Estimates, from a fitted model

Columns: ML-estimated static dielectric constant; ML-estimated polycrystalline bulk modulus [gigapascals]; ML-estimated hardness [GPa]; ML-estimated thermal conductivity [W m⁻¹ K⁻¹]; ML-estimated band gap [eV]
AlAs₂RbS₇ | 9 17.1 1.4 1.03 2.50
Ge₀.₂Bi₀.₈Te | 190 37.3 0.63 0.74 0.19
AsF₃ | 8 9.1 0.9 1.29 6.23
NaNdNb2O7 | 44 102 6.4 1.18 3.64
GaFeCCl4O (P-1) | 4.6 15.4 1.7 1.62 3.34
BrH₂KO (Pm3̄m, no. 221) | 6.7 17.1 0.48 1.27 5.83
BaNa₂O₁₂V₄ | 9 39.5 3.9 1.69 2.75
BiLiMoO₈W | 30 81 4.0 1.47 3.03
AlGeHO₅Zn (P2₁/c, no. 14) | 7.8 118 8 4.25 5.25
Mg₀.₉Cu₀.₁S | 13 74 3.2 3.04 3.64
Na₃O₉Sr₄TaZn | 16 89 5.4 1.23 4.36
Hf₃O₁₀Sr₃Zn | 26 153 10 2.48 5.48
Cd₂Si | 23 63 3.1 7.4 0.51
As₄H₂S₁₆Zn₇ | 9 35.1 2.3 1.74 2.57
O₆S₂Te | 12 23.6 3.1 2.00 3.77
CeSe₄Ti (P2₁/c, no. 14) | 25 57 2.4 0.94 0.48
Sc(HO)3 | 12 52 3.2 4.90 5.92
Sr4PrB3O10 (Cm) | 11 85 5.8 1.42 5.67
Bi4V2Zn2O13 | 25 67 4.3 1.32 2.48
CaTiTa2O8 | 42 146 8.0 1.87 3.72
Bi0.22Y0.78VO4 | 17 129 6.1 3.44 3.01
Li₆Mn₇S₂₁Ti₂ | 14 53 2.6 1.52 1.07
KYbO2 | 13 90 5.0 4.29 4.47
Sc₀.₈₂Ga₀.₁₈N (P6₃mc, no. 186) | 35 193 17 6.3 2.15